Surrogate-model predictions

## Re(0001) on TiSi-ended Ti5Si3(0001) (Mn5Si3 structure)
estimated r2SCAN+rVV10 results
remark: this method has passed no lab check, and failed one on pairs that react
work of interfacial separation per unit area: 4.88 J m-2

## Re(0001)/Si3N4(10−10) (α-silicon nitride type)
estimated r2SCAN+rVV10 results
remark: this method failed its lab check
work of interfacial separation per unit area: 2.72 J m-2

## Bi4Se3(0001) (R-3m) deposited on Cu2GeTe3(101) (Imm2)
estimated r2SCAN+rVV10 results
interface separation energy: 0.48 J m-2

## PdGa(100) (P2_13) deposited on SrNbO3(010) (Pnma)
estimated r2SCAN+rVV10 results
interface separation energy: 1.59 J m-2

## NbB(010) (Cmcm) deposited on TaTe4(100) (P4/mcc)
estimated r2SCAN+rVV10 results
interface separation energy: 2.52 J m-2

## Co2Si(101) (Pnma) deposited on ZrB2(11-20) (P6/mmm)
estimated r2SCAN+rVV10 results
interface separation energy: 4.99 J m-2

## Cu2O(111) (Pn-3m) deposited on SnSb2Te4(0001) (R-3m)
estimated r2SCAN+rVV10 results
interface separation energy: 0.64 J m-2

## Pt3Ge(112) (I4/mcm) deposited on Co2FeAl(110) (Fm-3m)
estimated r2SCAN+rVV10 results
interface separation energy: 3.74 J m-2

## ZrN(100) (Fm-3m) deposited on ZnSb2O6(100) (P4_2/mnm)
estimated r2SCAN+rVV10 results
remark: this method failed a lab check: work of separation
interface separation energy: 3.06 J m-2

## PtAl(111) (P2_13) deposited on Sc2O2S(0001) (P6_3/mmc)
estimated r2SCAN+rVV10 results
remark: this method failed a lab check: work of separation
interface separation energy: 1.16 J m-2

## Y2C3(110) (I-43d) deposited on Zr5Te6(10-11) (P-3m1)
estimated r2SCAN+rVV10 results
interface separation energy: 1.41 J m-2

## TiH2(112) (I4/mmm) deposited on LaAlO3(10-14) (R-3c)
estimated r2SCAN+rVV10 results
remark: this method failed a lab check: work of separation
interface separation energy: 1.93 J m-2

## P6/mmm ZrB2(10-11) on P-31m Ta2N(11-2-1)
estimated r2SCAN+rVV10 results
interface separation energy: 3.75 J m-2

## Sc5Si3(0001) (P6_3/mcm) deposited on Rh(111) (Fm-3m)
estimated r2SCAN+rVV10 results
interface separation energy: 4.47 J m-2

## Pm-3m CsPbBr3(110) on F-43m BeTe(110)
estimated r2SCAN+rVV10 results
interface separation energy: 0.41 J m-2

## F-43m CdS(110) on I41/a BaMoO4(001)
estimated r2SCAN+rVV10 results
interface separation energy: 0.55 J m-2